Estimated by a model fitted to DFT

2H-tungsten diselenide (space group P6_3/mmc, No. 194), tin–titanium defect pair (Sn_W–Ti_W) by ML-HSE -> complex binding energy (positive means attraction) for Sn_W⁰ + Ti_W⁰ → (Sn_W-Ti_W)⁰ 0.07 eV
wurtzite aluminum nitride (space group P6_3mc, No. 186), silver–manganese defect pair (Ag_Al–Mn_Al) by ML-predicted HSE -> complex binding energy (positive means attraction) for neutral defects 1.19 eV
tetragonal zirconia, diffusion of interstitial indium, +1 charge state by ML-r²SCAN -> migration barrier 1.39 eV
HZO (HfZrO4) (space group Pc, No. 7), aluminum–lutetium defect pair (Al_Zr–Lu_Zr), an ordered alloy by ML-HSE (remark: shallow levels aren't counted) -> E(0/-2) - E_VBM 1.45 eV
diamond-cubic Ge (space group Fd-3m), Sn on Ge's site next to interstitial F by ML-predicted HSE -> complex binding energy (positive means attraction) for Sn_Ge⁰ + F_i⁻¹ → (Sn_Ge-F_i)⁻¹ -0.01 eV
4H-silicon carbide (space group P6_3mc, No. 186), gold–zirconium defect pair (Au_C–Zr_C) by ML-HSE -> complex binding energy (positive means attraction) for Au_C⁻¹ + Zr_C⁰ → (Au_C-Zr_C)⁻¹ 1.04 eV
periclase (magnesium oxide), calcium–nitrogen defect pair (Ca_Mg–N_O) by ML-estimated HSE -> complex binding energy (positive means attraction) for Ca_Mg⁰ + N_O⁰ → (Ca_Mg-N_O)⁰ 0.07 eV
α-quartz silica, diffusion of interstitial nitrogen, +1 charge state by ML-predicted r²SCAN -> migration barrier 1.36 eV
monoclinic hafnium oxide (space group P2_1/c, No. 14), calcium–sodium defect pair (Ca_Hf–Na_Hf) by ML-predicted HSE -> complex binding energy (positive means attraction) for neutral defects 1.13 eV
zinc-blende SiGe (space group F-43m), As on Si's site next to Fe on Si's site, an ordered alloy by ML-predicted HSE -> complex binding energy (positive means attraction) for EF = Ev + Eg/2 0.09 eV
β-gallium oxide, diffusion of interstitial barium, +2 charge state by ML-HSE -> migration barrier 1.15 eV
boron nitride (BN) (space group F-43m, No. 216), hydrogen–manganese defect pair (H_i–Mn_i) by ML-estimated HSE -> complex binding energy (positive means attraction) for n-type limit, EF = Ec 0.96 eV